According to ML-r2SCAN with HSE06 band edges, ScNi2 on 4H-SiC(0001) (remark: this method failed a lab check) has an electron Schottky barrier of 1.40 eV.
According to ML-r2SCAN with HSE06 band edges, the O-terminated diamond(111)–TaS2 interface (remark: this method failed a lab check) has an electron Schottky barrier of 3.12 eV.
According to ML-r2SCAN with HSE06 band edges, the GaAs(100)–HfGe2 interface (remark: this method failed a lab check) has an electron Schottky barrier of 0.64 eV.
At the ML-r2SCAN with HSE06 band edges level, the Si(100)–Rh2Sb interface, with segregated Be (remark: this method failed a lab check) shows an electron Schottky barrier of 0.63 eV.
At the ML-r2SCAN with HSE06 band edges level, the GaSb(100)–PdGa5 interface (remark: this method failed a lab check) shows an electron Schottky barrier of 0.44 eV.
According to ML-r2SCAN with HSE06 band edges, NbMnGe on InAs(001) (remark: this method failed a lab check) has an electron Schottky barrier of -0.37 eV.
At the ML-r2SCAN with HSE06 band edges level, the 4H-SiC(000-1)–ReO3 interface (remark: this method failed a lab check) shows an electron Schottky barrier of 2.09 eV.
According to ML-r2SCAN with HSE06 band edges, the GaAs(100)–HfW2 interface (remark: this method failed a lab check) has an electron Schottky barrier of 0.51 eV.
At the ML-r2SCAN with HSE06 band edges level, the GaAs(110)–Sc3RuC4 interface (remark: this method failed a lab check) shows an electron Schottky barrier of 0.43 eV.
According to ML-r2SCAN with HSE06 band edges, Fe2P on diamond(001) (remark: this method failed a lab check) has an electron Schottky barrier of 4.20 eV.
According to ML-r2SCAN with HSE06 band edges, the BeTe(001)–PdCu3 interface (remark: this method failed a lab check) has an electron Schottky barrier of 1.93 eV.
According to ML-r2SCAN with HSE06 band edges, LaIr2 on ZnO(000-1) (remark: this method failed a lab check) has an electron Schottky barrier of 0.05 eV.
At the ML-r2SCAN with HSE06 band edges level, the InAlP2(001)–TiAl2 interface (remark: this method failed a lab check) shows an electron Schottky barrier of 0.90 eV.
At the ML-r2SCAN with HSE06 band edges level, the diamond(100)–Ni5Ga3 interface (remark: this method failed a lab check) shows an electron Schottky barrier of 4.49 eV.
According to ML-r2SCAN with HSE06 band edges, the Ge(111)–Ca3Au interface (remark: this method failed a lab check) has an electron Schottky barrier of 0.44 eV.
At the ML-r2SCAN with HSE06 band edges level, the GaP(110)–NbIr3 interface (remark: this method failed a lab check) shows an electron Schottky barrier of 1.11 eV.
At the ML-r2SCAN with HSE06 band edges level, the GaAs(110)–Cu2Sb interface (remark: this method failed a lab check) shows an electron Schottky barrier of 0.72 eV.
According to ML-r2SCAN with HSE06 band edges, the GaN(0001)–LuSi interface (remark: this method failed a lab check) has an electron Schottky barrier of 0.62 eV.
According to ML-r2SCAN with HSE06 band edges, the Ga2AsSb(001)–PtBi2 interface (remark: this method failed a lab check) has an electron Schottky barrier of 0.26 eV.
At the ML-r2SCAN with HSE06 band edges level, the 6H-SiC(000-1)–Sr5Si3 interface (remark: this method failed a lab check) shows an electron Schottky barrier of 2.15 eV.
At the ML-r2SCAN with HSE06 band edges level, the GaN(0001)–Re3B interface (remark: this method failed a lab check) shows an electron Schottky barrier of 0.95 eV.
At the ML-r2SCAN with HSE06 band edges level, the Si(100)–TiCu2Al interface, with segregated Au (remark: this method failed a lab check) shows an electron Schottky barrier of 0.40 eV.
At the ML-r2SCAN with HSE06 band edges level, ErH2 on InP(001) (remark: this method failed a lab check; 4f levels left out) shows an electron Schottky barrier of 0.05 eV.
According to ML-r2SCAN with HSE06 band edges, the GaN(10-10)–CoSi interface (remark: this method failed a lab check) has an electron Schottky barrier of 0.82 eV.